Surrogate-model predictions

4H-silicon carbide (No. 186), complex of a Cu dopant on a C site and a P dopant on a Si site | surrogate HSE06 (remark: shallow levels aren't counted) | transition level above valence band (0/-1) 1.63 eV